The following values are all machine-learning estimates of the named functional's results, rather than calculations or measurements. Some random noise has been added.

In the case of Sn substituting for Si at an interface site in the ZrNi3/Si(001) stack (remark: an idealized interface), the solute segregation energy (energy with the dopant at its preferred interface site less that with it in the semiconductor) from ML-r2SCAN is about -0.20 eV.
According to ML-r2SCAN, the segregation energy (negative when the best interface site is more stable than a site inside the semiconductor) for the Fe interstitial at the interface that Si(001) forms with amorphous Sc0.9Al0.1O1.5 (remark: an idealized interface; a learned potential made the glass) equals about -0.6 eV.
For the Sb/Si(001) heterointerface hosting one Te atom in place of a host Si atom (remark: an idealized interface), we find the ML-r2SCAN interface segregation energy to be -0.8 eV.
ML-r2SCAN puts the energy of segregation (dopant at the optimal interface site minus dopant in the semiconductor) for the Ti_i defect located at the Ge(110)/YSi boundary (remark: an idealized interface) at -2.89 eV.
This section concerns Nb5Si3 (relaxed from COD 1528784) on Ge(001) with Nb at an interstitial site at the interface (remark: an idealized interface), whose segregation energy (negative when the best interface site is more stable than a site inside the semiconductor) in ML-r2SCAN is -3.3 eV.
The ML-r2SCAN segregation energy (dopant energy at the best interface site minus that inside the semiconductor) for interstitial Ta at the interface that Si(001) forms with Co (remark: an idealized interface) is -2.8 eV.
Modelling an interface between Lu and Si(001) containing an extra Zn atom between lattice sites (remark: an idealized interface) with ML-r2SCAN, one finds that the interface segregation energy (lowest-energy interface site minus semiconductor bulk site) is -2.7 eV.
Using ML-r2SCAN, we find that the interfacial segregation energy for a substitutional S atom at the interface of Si(111) with an overlayer of LaSe (remark: an idealized interface) is -2.87 eV.
Within ML-r2SCAN, the interfacial segregation energy for the N_i defect at the interface that Si(111) forms with Li (remark: an idealized interface) comes to about -2.3 eV.
Checked the ML-r2SCAN segregation energy per dopant atom for the Be_Ge substitutional defect at the junction of amorphous SiO2 and Ge(001) (remark: an idealized interface; a learned potential made the glass) and got about -2.7 eV.
When Ca5Si3 (relaxed from COD 1525743) on Ge(001) with a single Au interstitial at the interface (remark: an idealized interface) is treated with ML-r2SCAN, the energy of segregation (dopant at the optimal interface site minus dopant in the semiconductor) is -3.1 eV.
The short answer is that the ML-r2SCAN dopant segregation energy (positive if the dopant prefers the semiconductor interior to every interface site) for the TaGe2/Ge(111) heterointerface hosting an interstitial Cu atom (remark: an idealized interface) is -2.10 eV.
The table lists the ML-r2SCAN segregation energy per atom (most stable interface position minus a position inside the semiconductor) for Ga on the Si sublattice where CaGe meets Si(110) (remark: an idealized interface) as about -0.3 eV.
According to ML-r2SCAN, the best-site segregation energy (interface minus semiconductor interior) for the Cl_i defect at the buried interface of amorphous Al0.6Nd0.4O1.5-covered Si(001) (remark: an idealized interface; a learned potential made the glass) equals about -3.0 eV.
If you need the dopant segregation energy for the Pt_i defect at the interface of PdGa on Si(111) (remark: an idealized interface), ML-r2SCAN gives about -1.49 eV.
The segregation energy (energy change on moving the dopant from inside the semiconductor to its most stable interface site) obtained with ML-r2SCAN for Co at an interstitial site at the boundary between Si(110) and a film of PtSn (remark: an idealized interface) is -2.45 eV.
